Rough figures, taken from calculations and perturbed at random

{"formula": "monoclinic HfO2", "case": "Nb on Hf's site next to Si on Hf's site", "xc": "approximate HSE06", "energy lowering upon pairing, Nb_Hf(+1) + Si_Hf(+1) → Nb_Hf–Si_Hf(+2) [eV]": -0.22}
{"formula": "zinc-blende ZnS", "sg": "F-43m", "case": "one Al atom in place of a host Zn atom adjacent to the V_S defect", "xc": "approximate HSE06", "complex binding energy for total charge +1 [eV]": -0.18}
{"formula": "HfZrO4", "sg": "Pc", "case": "Ti on Hf's site next to Y on Hf's site, an ordered alloy", "xc": "approximate HSE06", "charge-conserving binding energy for Ti_Hf(0) + Y_Hf(0) → Ti_Hf–Y_Hf(0) [eV]": 0.16}
{"formula": "β-Ga2O3", "sg": "C2/m", "case": "vacancy on the Ga sublattice as a nearest neighbour of the Mg-on-Ga substitution", "xc": "approximate HSE06", "remark": "Mg_Ga–v_Ga(-3) may not be converged; Mg_Ga–v_Ga can rearrange into a lower defect; the host may rearrange around v_Ga(-2); v_Ga can rearrange into a lower defect", "binding energy (positive if they attract) (Fermi level at mid-gap) [eV]": -0.74}
{"formula": "4H-SiC", "case": "substitutional Mg on the Si site directly beside S occupying one C site", "xc": "approximate HSE06", "neutral complex dissociation energy [eV]": 5.42}
{"formula": "A-La2O3", "case": "Ge at a La site beside Al at a La site", "xc": "approximate HSE06", "reaction energy gain for Al_La(0) + Ge_La(+1) → Al_La–Ge_La(+1) [eV]": 0.53}
{"formula": "silicon", "case": "B on the Si sublattice directly beside In occupying one Si site", "xc": "approximate HSE06", "binding energy for E_F pinned at the conduction band's bottom [eV]": -0.19}
{"formula": "quartz (SiO2)", "sg": "P3221", "case": "F at a site normally held by O and the V_Si defect on neighbouring sites", "xc": "approximate HSE06", "remark": "v_Si(-3) may not be converged", "binding energy of the pair in charge state -2 [eV]": 5.98}
{"formula": "crystalline InGaZnO4, with Ga and Zn ordered in rows", "case": "Li atom occupying a Zn site beside Hf replacing an In atom", "xc": "approximate HSE06", "complex binding energy with E_F at the valence band's top [eV]": 0.28}
{"formula": "monoclinic ZrO2", "sg": "P21/c", "case": "complex of one Mg atom in place of a host Zr atom and a single C atom replacing O at nearest-neighbour separation", "xc": "approximate HSE06", "remark": "the host may rearrange around C_O–Mg_Zr(+6); C_O–Mg_Zr(+6) may not be converged; C_O(+6) may not be converged", "binding energy of the complex formed via C_O(+6) + Mg_Zr(0) → C_O–Mg_Zr(+6) [eV]": 1.56}
{"formula": "wurtzite GaN", "case": "substitutional magnesium on the gallium sublattice paired with a manganese atom occupying a gallium site", "xc": "approximate HSE06", "binding energy (attraction positive) for Mg_Ga(-1) + Mn_Ga(+1) → Mg_Ga–Mn_Ga(0) [eV]": 0.33}
{"formula": "zinc-blende GaAs", "case": "single H interstitial directly beside a single As atom replacing Ga", "xc": "approximate HSE06", "binding energy associated with As_Ga(0) + H_i(-1) → As_Ga–H_i(-1) [eV]": 0.86}
{"formula": "h-BN", "case": "C_N substitution beside a Be_B substitution", "xc": "approximate HSE06", "binding energy (positive if they attract) (Be_B(-1) + C_N(-1) → Be_B–C_N(-2)) [eV]": -1.74}
{"formula": "bixbyite In2O3", "sg": "Ia-3", "case": "complex of substitutional Ga on the In sublattice and a H interstitial", "xc": "approximate HSE06", "neutral complex dissociation energy [eV]": 0.06}
{"formula": "B4 ZnO", "case": "F on O's site next to N on O's site", "xc": "approximate HSE06", "binding energy evaluated at mid-gap [eV]": 0.4}
{"formula": "α-Al2O3", "case": "O monovacancy adjacent to N at a site normally held by O", "xc": "approximate HSE06", "pair binding energy (N_O(-1) + v_O(+1) → N_O–v_O(0)) [eV]": 0.75}
{"formula": "alpha-quartz GeO2", "sg": "P3121", "case": "Al atom occupying a Ge site paired with a Hf atom occupying a Ge site", "xc": "approximate HSE06", "binding energy (positive if they attract) (Fermi level at mid-gap) [eV]": 0.07}
{"formula": "germanium", "case": "In on Ge's site next to Sn on Ge's site", "xc": "approximate HSE06", "binding energy (positive if they attract) (Fermi level at the conduction band's bottom) [eV]": -0.17}